Surrogate-model predictions

surrogate r²SCAN+rVV10 run on film of face-centered cubic Pt(111) on tetragonal ZnGa2Se4(100) (remark: this method failed a lab check: work of separation) finished: work of separation per unit area = 1.56 J/m^2
surrogate r²SCAN+rVV10 run on film of cubic ZrN(100) on orthorhombic BaCl2(100) (remark: this method failed a lab check: work of separation) finished: work of separation per unit area = 0.59 J/m^2
surrogate r²SCAN+rVV10 run on film of tetragonal Mo5Si3(101) on TiSi2(010) (Fddd) finished: work of separation per unit area = 3.86 J/m^2
surrogate r²SCAN+rVV10 run on film of rhombohedral InF3(0001) on orthorhombic Al4CO4(110) finished: work of separation per unit area = 1.64 J/m^2
surrogate r²SCAN+rVV10 run on Immm V3B4(110) on C2/m Ti8Se3(20-1) finished: work of separation per unit area = 4.51 J/m^2
surrogate r²SCAN+rVV10 run on film of hexagonal NbN(10-11) on tetragonal AlInP2(112) [zincblende (110)] (remark: this method failed a lab check: work of separation) finished: work of separation per unit area = 2.49 J/m^2
surrogate r²SCAN+rVV10 run on film of H-phase Ti2AlN(0001) on antifluorite K2Te(111) (remark: this method failed a lab check: work of separation) finished: work of separation per unit area = 1.01 J/m^2
surrogate r²SCAN+rVV10 run on film of A15 W(111) on cubic Nb3Ge(111) finished: work of separation per unit area = 6.06 J/m^2
surrogate r²SCAN+rVV10 run on Na(110)/Ti-terminated Ti2SnC(0001) stack (remark: this method has passed no lab check, and failed one on pairs that react) finished: interface separation energy = 1.3 J/m^2
surrogate r²SCAN+rVV10 run on film of cubic ScPd3(110) on cubic LaS(100) finished: work of separation per unit area = 2.33 J/m^2
surrogate r²SCAN+rVV10 run on Pm-3m LuPd(110) on Pm-3m Ni3Ge(110) finished: work of separation per unit area = 4.4 J/m^2
surrogate r²SCAN+rVV10 run on film of tetragonal Ti2N(110) on orthorhombic CaCl2(010) (remark: this method failed a lab check: work of separation) finished: work of separation per unit area = 0.84 J/m^2